These notes report only estimates from a machine-learned model of what the named methods would give, not calculations or measurements. Some random noise has been added.

The ML-estimated HSE06 result for the binding energy (positive if they attract) (between neutral defects) of the Na–Mg complex (NaGe–MgSi) in zinc-blende SiGe (alloy with ordered site occupancy) is 1.7 eV.
This section concerns Ga on Al's site next to interstitial Pd in zinc-blende AlAs (F-43m), whose binding energy (positive if they attract) (between neutral defects) in ML-estimated HSE06 is about 0.6 eV.
Evaluating the pair dissociation energy (energy needed to split the neutral pair into isolated neutral defects) for the 1NN complex of chlorine occupying one Se site with the calcium-on-W substitution in 1L WSe$_{2}$ with ML-estimated HSE06 gives about 2.1 eV.
ML-estimated r2SCAN puts the segregation energy (dopant energy at the best interface site minus that inside the semiconductor) for one lithium atom in an interstitial position at the Si (110) face beneath a layer of PdSi (MnP type) (remark: an idealized interface) at -0.20 eV.
At the ML-estimated HSE06 level, the association energy (energy released on pairing) for neutral pair from neutral constituents for the Mo_{B}–Sb_{N} center in h-boron nitride is about 2.52 eV.
Question: For the Sn (100)/HfN (001) interface after the addition of silicon at an areal density of 12.5 nm^-2 (remark: this method has passed no lab check, and failed one on pairs that react), what is the work of adhesion (energy per area to part the interface into relaxed surfaces, leaving the impurity where the energy is lower) in ML-estimated r2SCAN+rVV10? Answer: 1.4 J/m^2.
According to ML-estimated HSE06, the pair binding energy (neutral pair from neutral constituents, positive if bound) for the Sb_{Si}-As_{Si} associate in zincblende Si0.5Ge0.5 (ordered alloy) equals 0.4 eV.
Q: What is the ML-estimated r2SCAN interface segregation energy for the sulfur interstitial at the Si (110) face beneath a layer of Sn (remark: an idealized interface)? A: about -2.31 eV.
If ML-estimated r2SCAN is used for boron at a site normally held by Si sitting between the RhGa film and the Si (100) surface (remark: an idealized interface), the resulting energy of segregation (dopant at the optimal interface site minus dopant in the semiconductor) is about -0.7 eV.
The ML-estimated HSE06 result for the pair binding energy for neutral defects (positive if bound) of a vacancy of O next to Ru on Ti's site in rutile TiO2 (P42/mnm) is 1.9 eV.
Next is substitutional Ag complexed with Hf in an interstitial position (Ag(C)–Hf(i)) in diamond (C), where ML-estimated HSE06 puts the binding energy (positive if they attract) (between neutral defects) at about 4.4 eV.
The ML-estimated HSE06 value of the binding energy (positive if they attract) (between neutral defects) for As on O's site next to interstitial Zr in HfZrO4 (Pc, an ordered alloy) is 3.4 eV.
Result for the CoAl (110)-on-MoB$_{2}$ (10$\bar{1}$4) interface carrying hydrogen at a coverage of 1/4 ML (remark: not checked against measurements), ML-estimated r2SCAN level, relaxed separation work (lower of the values for leaving the impurity on the film or on the substrate): 2.6 J/m^2.
Evaluating the relaxed separation energy per unit area for the Sn (100)/PtSi (111) interface after the addition of nitrogen at 4.5 atoms per nm² (remark: this method has passed no lab check, and failed one on pairs that react) with ML-estimated r2SCAN+rVV10 gives about 1.9 J/m^2.
When the B_Si substitutional defect at the buried interface of Ti$_{3}$Cu$_{4}$ (relaxed from COD 1525233)-covered Si (110) (remark: an idealized interface) is treated with ML-estimated r2SCAN, the segregation energy (final minus initial energy as the dopant leaves the semiconductor interior for the best interface site) is -1.1 eV.
The predicted work of adhesion (energy per area to part the interface into relaxed surfaces, leaving the impurity where the energy is lower) for an overlayer of Zn (0001) on LiCl (001) with 6.6e14 atoms/cm² of fluorine at the buried interface (remark: not checked against measurements), using ML-estimated r2SCAN, is about 0.5 J/m^2.
Method: ML-estimated HSE06; property: binding energy (neutral pair from neutral constituents, positive means attraction); structure: a vacancy–Sb defect pair (V(Al)–Sb(Al)) in AlN (aluminum nitride); value: 5.71 eV.
